Nb3Mn8Si (P3m1, no. 156) / ML-r2SCAN / mean phonon frequency: 204 cm-1
Ag2MnSnS4 (I-42m) / ML-r2SCAN / distance to the next conduction band of its spin: 1.16 eV
C8H20I4N2Ir (P21/c) / ML-r²SCAN+rVV10 / estimated least direct gap with spin-orbit coupling: 1.25 eV
Sc5GeAs4 (I4/m, no. 87) / ML-r2SCAN / reflectance (dip in reflectance): 36.4 %